At the ML-r²SCAN+rVV10 level, C2/m TaSb2(001) on P63mc GaN(10-10) (remark: this method failed a lab check) shows a W_sep of 2.44 J/m2.
At the ML-DFT (r2SCAN) level, cubic PtK (space group Pm-3m) shows an electrical resistivity at 300 K of 15.6 μΩ-cm.
According to ML-r²SCAN+rVV10, cubic ZrMo2(100) on top of cubic BAs(110) (remark: this method failed a lab check) has a W_sep of 3.48 J/m2.
According to ML-r²SCAN+rVV10, a monoclinic V2HfSe6(001) slab (space group C2/m) has a workfunction of 5.73 eV.
According to an ML model of a learned potential, amorphous Te-Ge-Se-Sb (29 at.% Ge, 16 at.% Se and 3 at.% Sb, balance Te) has a mass per unit volume of 5.10 g cm⁻³.
According to ML-r²SCAN+rVV10, amorphous Se-As-S-Al (26 at.% As, 21 at.% S and 19 at.% Al, balance Se) (remark: a learned potential made the glass) has an energy of formation of -0.47 eV per atom.
According to ML-HSEsol, tetragonal Be7HgMg24O32 (space group P4/mmm) has a predicted Eg of 3.69 eV.
At the ML-r²SCAN+rVV10 level, GeNb2W2S8 (space group Cmce) shows a bulk modulus K of 69 GPa.